Output of a DFT surrogate for known or invented materials (not calculations)

junction between In0.25Ga0.75As0.125Sb0.875 and Al0.125Ga0.875As0.375Sb0.625 grown on GaSb(110) by ML-HSE06+SOC (remark: this method failed a lab check) → valence band offset of In0.25Ga0.75As0.125Sb0.875 with respect to Al0.125Ga0.875As0.375Sb0.625 0.16 eV
junction between InAs0.625P0.375 and In0.5Al0.5As0.5Sb0.5 grown on InP(001) by ML-HSE06+SOC (remark: this method failed a lab check) → valence band offset of InAs0.625P0.375 with respect to In0.5Al0.5As0.5Sb0.5 -0.40 eV
junction between AlP and In0.375Al0.625As0.125P0.875 grown on GaAs0.25P0.75(001) by ML-HSE06+SOC (remark: this method failed a lab check) → valence band offset of AlP with respect to In0.375Al0.625As0.125P0.875 -0.46 eV
junction between AlAs0.1875P0.8125 and In0.125Al0.625Ga0.25P grown on InP(001) by ML-HSE06+SOC (remark: this method failed a lab check) → valence band offset of AlAs0.1875P0.8125 with respect to In0.125Al0.625Ga0.25P -0.10 eV
Hg0.6875Cd0.3125Se/CdSe0.0625Te0.9375 on CdTe(001) by ML-HSE06+SOC (remark: this method failed a lab check) → valence band offset of Hg0.6875Cd0.3125Se with respect to CdSe0.0625Te0.9375 0.03 eV
In0.3125Ga0.6875As0.375Sb0.625/InAs0.875Sb0.125 on GaSb(001) by ML-HSE06+SOC (remark: this method failed a lab check) → valence band offset of In0.3125Ga0.6875As0.375Sb0.625 with respect to InAs0.875Sb0.125 0.30 eV
junction between Si0.9375Ge0.0625 and CdS grown on In0.1875Al0.8125Sb(001) by ML-HSE06+SOC (remark: this method failed a lab check) → valence band offset of Si0.9375Ge0.0625 with respect to CdS 1.32 eV
junction between InP and In0.4375Al0.4375Ga0.125As0.1875P0.8125 grown on MgS0.75Te0.25(001) by ML-HSE06+SOC (remark: this method failed a lab check) → valence band offset of InP with respect to In0.4375Al0.4375Ga0.125As0.1875P0.8125 0.09 eV
junction between Zn0.625Cd0.375Se and In0.75Al0.25As0.625P0.375 grown on ZnSe(001) by ML-HSE06+SOC (remark: this method failed a lab check) → valence band offset of Zn0.625Cd0.375Se with respect to In0.75Al0.25As0.625P0.375 -0.69 eV
junction between AlAs0.125P0.75Sb0.125 and Zn0.3125Mg0.6875S0.5Se0.5 grown on ZnSe(001) by ML-HSE06+SOC (remark: this method failed a lab check) → valence band offset of AlAs0.125P0.75Sb0.125 with respect to Zn0.3125Mg0.6875S0.5Se0.5 1.45 eV
junction between Ge0.90625Sn0.09375 and Si0.0625Ge0.9375 grown on Si0.25Ge0.75(001) by ML-HSE06+SOC (remark: this method failed a lab check) → valence band offset of Ge0.90625Sn0.09375 with respect to Si0.0625Ge0.9375 0.27 eV
junction between GaP0.125Sb0.875 and AlSb grown on InAs(110) by ML-HSE06+SOC (remark: this method failed a lab check) → valence band offset of GaP0.125Sb0.875 with respect to AlSb 0.35 eV
junction between InAs0.5625P0.4375 and GaAs0.875Sb0.125 grown on InP(001) by ML-HSE06+SOC (remark: this method failed a lab check) → valence band offset of InAs0.5625P0.4375 with respect to GaAs0.875Sb0.125 -0.33 eV
Al0.5625Ga0.4375Sb/GaAs0.625Sb0.375 on InAs(110) by ML-HSE06+SOC (remark: this method failed a lab check) → valence band offset of Al0.5625Ga0.4375Sb with respect to GaAs0.625Sb0.375 -0.04 eV
AlN/AlAs0.5P0.5 on GaAs0.75P0.25(001) by ML-HSE06+SOC (remark: this method failed a lab check) → valence band offset of AlN with respect to AlAs0.5P0.5 -1.00 eV
junction between Hg0.25Zn0.75S0.0625Te0.9375 and In0.625Al0.375P0.6875Sb0.3125 grown on InP(001) by ML-HSE06+SOC (remark: this method failed a lab check) → valence band offset of Hg0.25Zn0.75S0.0625Te0.9375 with respect to In0.625Al0.375P0.6875Sb0.3125 0.23 eV
CdS/In0.5625Ga0.4375As0.0625P0.9375 on InP(001) by ML-HSE06+SOC (remark: this method failed a lab check) → valence band offset of CdS with respect to In0.5625Ga0.4375As0.0625P0.9375 -1.06 eV
junction between Al0.9375Ga0.0625As and In0.875Ga0.125As grown on Al0.9375Ga0.0625As(001) by ML-HSE06+SOC (remark: this method failed a lab check) → valence band offset of Al0.9375Ga0.0625As with respect to In0.875Ga0.125As -0.81 eV
junction between In0.1875Al0.8125As0.875Sb0.125 and In0.3125Ga0.6875As0.125N0.875 grown on InP(001) by ML-HSE06+SOC (remark: this method failed a lab check) → valence band offset of In0.1875Al0.8125As0.875Sb0.125 with respect to In0.3125Ga0.6875As0.125N0.875 0.24 eV
junction between In0.25Al0.3125Ga0.4375N and Al0.125Ga0.875N grown on Al0.75Ga0.25N(10−10) by ML-HSE06+SOC (remark: this method failed a lab check) → valence band offset of In0.25Al0.3125Ga0.4375N with respect to Al0.125Ga0.875N 0.15 eV
junction between GaN and Mg0.0625Cd0.125Zn0.8125O grown on GaN(0001) by ML-HSE06+SOC (remark: this method failed a lab check) → valence band offset of GaN with respect to Mg0.0625Cd0.125Zn0.8125O -0.11 eV
junction between GaAs0.25Sb0.75 and In0.5625Al0.4375P grown on Al0.875Ga0.125As(001) by ML-HSE06+SOC (remark: this method failed a lab check) → valence band offset of GaAs0.25Sb0.75 with respect to In0.5625Al0.4375P 1.59 eV
junction between GaAs and In0.0625Al0.9375As0.3125P0.6875 grown on GaAs(001) by ML-HSE06+SOC (remark: this method failed a lab check) → valence band offset of GaAs with respect to In0.0625Al0.9375As0.3125P0.6875 0.77 eV
Ge/Hg0.125Zn0.875S0.6875Se0.3125 on Si(001) by ML-HSE06+SOC (remark: this method failed a lab check) → valence band offset of Ge with respect to Hg0.125Zn0.875S0.6875Se0.3125 1.74 eV
junction between ZnS0.3125Se0.1875Te0.5 and InAs0.75P0.25 grown on InP(001) by ML-HSE06+SOC (remark: this method failed a lab check) → valence band offset of ZnS0.3125Se0.1875Te0.5 with respect to InAs0.75P0.25 -0.39 eV
junction between InAs0.75P0.25 and Si0.03125Ge0.96875 grown on In0.75Al0.25As(001) by ML-HSE06+SOC (remark: this method failed a lab check) → valence band offset of InAs0.75P0.25 with respect to Si0.03125Ge0.96875 -0.69 eV
junction between In0.4375Ga0.5625P and In0.0625Al0.875Ga0.0625P grown on GaP(110) by ML-HSE06+SOC (remark: this method failed a lab check) → valence band offset of In0.4375Ga0.5625P with respect to In0.0625Al0.875Ga0.0625P 0.69 eV
junction between In0.1875Al0.8125As and AlAs0.3125P0.6875 grown on GaAs(001) by ML-HSE06+SOC (remark: this method failed a lab check) → valence band offset of In0.1875Al0.8125As with respect to AlAs0.3125P0.6875 0.41 eV
junction between CdTe and Cd0.9375Mg0.0625Te grown on InP(001) by ML-HSE06+SOC (remark: this method failed a lab check) → valence band offset of CdTe with respect to Cd0.9375Mg0.0625Te 0.04 eV
junction between In0.8125Ga0.1875P and In0.125Al0.75Ga0.125As0.4375Sb0.5625 grown on InP(001) by ML-HSE06+SOC (remark: this method failed a lab check) → valence band offset of In0.8125Ga0.1875P with respect to In0.125Al0.75Ga0.125As0.4375Sb0.5625 -0.58 eV
AlAs/MgS0.75Te0.25 on InP(001) by ML-HSE06+SOC (remark: this method failed a lab check) → valence band offset of AlAs with respect to MgS0.75Te0.25 1.01 eV
junction between In0.5625Ga0.4375As and CdSe grown on ZnSe(001) by ML-HSE06+SOC (remark: this method failed a lab check) → valence band offset of In0.5625Ga0.4375As with respect to CdSe 0.77 eV